formula & symmetry & case & functional & result \\
\hline
Ba-Ag-Ga-Y compound BaAgGa$_2$Y & Imm2 & - & ML-DFT-r2SCAN & imaginary part of the interband dielectric function at 0.5 eV 36.3 \\
Ba4Al2V2S11 & C2/m & - & ML-DFT-r2SCAN & non-SOC r2SCAN band gap 0.61 eV \\
cesium silver sulfide (CsAgS) & Cmcm & at 300 K & ML-r2SCAN+rVV10 & lattice thermal conductivity κ$_L$ for 100 nm grains 0.91 W m⁻¹ K⁻¹ \\
Nb$_4$Cs$_8$S$_4$Cl$_5$F$_{15}$ & Pa$\bar{3}$ & - & ML-r2SCAN+rVV10 shifted to the HSE06 gap & absorption threshold for vertical transitions at α = 10 μm⁻¹ 4.35 eV \\